crystal  symmetry  theory  C33 [GPa]
Ca<sub>2</sub>Zr<sub>3</sub>SbRu<sub>15</sub>Au<sub>15</sub>  No. 9  ML-r2SCAN  232
Ca<sub>8</sub>ScGa<sub>7</sub>Ag<sub>2</sub>Pd<sub>6</sub>  No. 8  ML-r2SCAN  92
Zn4InSb3  R-3m  ML-r2SCAN  72
SeOF<sub>2</sub> (seleninyl fluoride)  No. 4  ML-r²SCAN+rVV10  30